Machine-learning estimates, not calculations

formula; functional; remark; result
P6/mmm ScB2(0001) on Fm-3m YH2(111); estimated r2SCAN+rVV10; -; ideal work of separation (W_sep) 3.42 J/m2
V₂C (010) (Pbcn)/TiC (100) (Fm3̄m); estimated r2SCAN+rVV10; -; ideal work of separation (W_sep) 3.46 J/m2
LiGa (100) (Fd3̄m)/Sb₂Te (0001) (P3̄m1); estimated r2SCAN+rVV10; -; ideal work of separation (W_sep) 0.87 J/m2
YRh₂ (100) (Fd3̄m)/Ca₂Sn (001) (Pnma); estimated r2SCAN+rVV10; this method failed a lab check: work of separation; ideal work of separation (W_sep) 2.11 J/m2
TaB₂ (101̄1) (P6/mmm)/RbLuSe₂ (101̄4) (R3̄m); estimated r2SCAN+rVV10; this method failed a lab check: work of separation; ideal work of separation (W_sep) 0.84 J/m2
Pt (111) on a WC-terminated W₂C (110) substrate; estimated r2SCAN+rVV10; this method has passed no lab check, and failed one on pairs that react; separation work 4.62 J/m2
PtSb (101̄1) (P6₃/mmc)/PtS (100) (P4₂/mmc); estimated r2SCAN+rVV10; this method failed a lab check: work of separation; ideal work of separation (W_sep) 1.91 J/m2
R-3c TeO3(0001) on R-3 CaPtF6(01-12); estimated r2SCAN+rVV10; -; ideal work of separation (W_sep) 0.41 J/m2
MgAu (110) (Pm3̄m)/InGaP₂ (112) (P4̄m2) [zincblende (110)]; estimated r2SCAN+rVV10; this method failed a lab check: work of separation; ideal work of separation (W_sep) 1.28 J/m2
Pnnm CuSe2(001) on Im-3m Fe(110); estimated r2SCAN+rVV10; -; ideal work of separation (W_sep) 2.68 J/m2
Zr₂Si (101) (I4/mcm)/V (110) (Im3̄m); estimated r2SCAN+rVV10; -; ideal work of separation (W_sep) 3.78 J/m2
Fd-3m ScNi2(110) on Im-3m V(110); estimated r2SCAN+rVV10; -; ideal work of separation (W_sep) 4.69 J/m2